# Surrogate-model predictions for known or invented materials (not simulated directly)

[ML-r2SCAN+rVV10] amorphous Y64Hf33H3 at 1.824 g/cm³ (remark: a learned potential made the glass): formation energy = 0.19 eV/atom
[ML-r²SCAN] Li2Y2PaS6 (space group C2/m): hole mass = 29.2 m_e